orthorhombic Te<sub>2</sub>SO<sub>4</sub>F<sub>6</sub> [P2<sub>1</sub>2<sub>1</sub>2<sub>1</sub>, #19] was studied in ML-r2SCAN and HSE06, where its static dielectric constant κ equals 7.9.
tetragonal BeSnAs<sub>2</sub> [I-42d, #122] was studied in ML-evGW0, where its predicted band-gap energy equals 1.50 eV.